A fitted model's guesses (not simulated directly)

cubic PbSe (110) grown on rhombohedral SrCN₂ (011̄2) was studied in ML-r2SCAN+rVV10 with HSE06 band edges, where its ΔEc (PbSe relative to SrCN₂) equals -2.78 eV. Within ML-r2SCAN+rVV10 with HSE06 band edges, monoclinic Cu₂GeSe₃ (010) grown on cubic LiAlGe (110) is found to have a ΔEc (Cu₂GeSe₃ relative to LiAlGe) of -0.29 eV. Within ML-r2SCAN+rVV10 with HSE06 band edges, Fm-3m PbSe(100) on I-42d CuAlS2(101) is found to have a ΔEc (PbSe relative to CuAlS₂) of -2.13 eV. Within ML-r2SCAN+rVV10 with HSE06 band edges, rhombohedral BaTiF₆ (112̄0) grown on orthorhombic Ca₂Ge (100) is found to have a ΔEc (BaTiF₆ relative to Ca₂Ge) of -0.50 eV. Within ML-r2SCAN+rVV10 with HSE06 band edges, F-43m GaSb(110) on F-43m GaAs(111)A, fit 2 is found to have a ΔEc (GaSb relative to GaAs) of -0.20 eV. orthorhombic SrSnO₃ (010) grown on cubic CaSe (100) was studied in ML-r2SCAN+rVV10 with HSE06 band edges, where its ΔEc (SrSnO₃ relative to CaSe) equals -1.69 eV. cubic Cu₃VS₄ (110) grown on cubic InAs (110) was studied in ML-r2SCAN+rVV10 with HSE06 band edges, where its ΔEc (Cu₃VS₄ relative to InAs) equals 1.49 eV. rhombohedral ScBO₃ (101̄1) grown on tetragonal HfSiO₄ (101) was studied in ML-r2SCAN+rVV10 with HSE06 band edges, where its ΔEc (ScBO₃ relative to HfSiO₄) equals -1.22 eV. rhombohedral NaHF₂ (011̄2) grown on orthorhombic ZnAs (100) was studied in ML-r2SCAN+rVV10 with HSE06 band edges, where its ΔEc (NaHF₂ relative to ZnAs) equals 3.05 eV. Within ML-r2SCAN+rVV10 with HSE06 band edges, cubic Na₂Se (110) grown on orthorhombic Sr₂SnS₄ (010) is found to have a ΔEc (Na₂Se relative to Sr₂SnS₄) of -0.23 eV. Within ML-r2SCAN+rVV10 with HSE06 band edges, P-4m2 Ga2AsP(100) [zincblende (110)] on F-43m AlP(100) is found to have a ΔEc (Ga₂AsP relative to AlP) of 0.47 eV. cubic Ar (100) grown on trigonal Se (101̄0) was studied in ML-r2SCAN+rVV10 with HSE06 band edges, where its ΔEc (Ar relative to Se) equals 3.34 eV. Within ML-r2SCAN+rVV10 with HSE06 band edges, Pnma NdScO3(001) on I-4 ZnAl2Te4(100) (remark: 4f levels left out) is found to have a ΔEc (NdScO₃ relative to ZnAl₂Te₄) of 2.77 eV. Within ML-r2SCAN+rVV10 with HSE06 band edges, cubic AgI (100) grown on monoclinic NiWO₄ (010) is found to have a ΔEc (AgI relative to NiWO₄) of -0.02 eV. Within ML-r2SCAN+rVV10 with HSE06 band edges, cubic BaZrO₃ (100) grown on cubic ZrOS (110) is found to have a ΔEc (BaZrO₃ relative to ZrOS) of 0.16 eV. Within ML-r2SCAN+rVV10 with HSE06 band edges, tetragonal PbClF (001) grown on rhombohedral B₆As (101̄1) is found to have a ΔEc (PbClF relative to B₆As) of -0.79 eV.